Wherever a method is named below, the value is a machine-learned estimate of what it would give, not a calculation or measurement. Some random noise has been added.

Result for the titanium/silicon(001) heterointerface hosting the Sb-on-Si substitution (remark: an idealized interface), ML-estimated DFT (r2SCAN) level, segregation energy per dopant atom: -0.6 eV.
We consider a pair made of barium on the strontium site and interstitial manganese in tetragonal strontium titanium oxide, for which the ML-estimated hybrid DFT (HSE06) E_b (neutral defects, isolated defects minus complex) is about 0.65 eV.
The table lists the ML-estimated DFT (r2SCAN) best-site segregation energy for the Pd_i defect where dysprosium oxide meets SiGe(001) (remark: an idealized interface; a learned potential made the glass) as -0.5 eV.
ML-estimated hybrid DFT (HSE06) predicts the E$_{bind}$ (energy cost of separating the pair) for neutral defects for the aluminum–sulfur complex (AlCa–SF) in CaF$_2$ (Fm$\bar{3}$m) to be 5.8 eV.
In this work, the minimum segregation energy (interface minus semiconductor interior, at the most favourable site) for Hf5Ge3 (Mn5Si3 type) on SiGe(001) with the N_i defect at the interface (remark: an idealized interface) at the ML-estimated DFT (r2SCAN) level is -2.5 eV.
The ML-estimated hybrid DFT (HSE06) number for the association energy (neutral pair from neutral constituents, positive means attraction) of the sodium-hydrogen pair (Na_i–H_i) in alpha-gallium nitride is 1.2 eV.
If ML-estimated hybrid DFT (HSE06) is used for a Sb dopant on an O site adjacent to a Cr dopant on a Sn site (SbO–CrSn) in cassiterite (SnO2), the resulting pair binding energy (positive means attraction) for neutral defects is 1.85 eV.
In the ML-estimated hybrid DFT (HSE06) description of a complex of a vanadium interstitial defect and a Ti interstitial defect in α-Ge, the E_bind (neutral pair from neutral constituents, positive if bound) is 1.3 eV.
The ML-estimated DFT (r2SCAN) data give the relaxed work of separation (impurity left on the energetically preferred surface) for an interface holding F at a coverage of 1.36 ML between indium(101) and lanthanum oxyorthosilicate (-101) (remark: not checked against measurements) as 1.0 J/m².
